Neural-network predictions for possibly hypothetical materials

## BaAu4Sn (C2/m)
ML-DFT (r2SCAN) results
reflectance (633 nm): 64.0 %

## Cr7Fe7Si2Ge2 (Cm)
ML-DFT (r2SCAN) results
reflectance (633 nm): 57.4 %